formula & space group & method & vibrational free energy at 600 K [meV per atom] \\
\hline
Mg$_{2}$In$_{9}$Bi & P4/mmm & ML-r2SCAN & -269 \\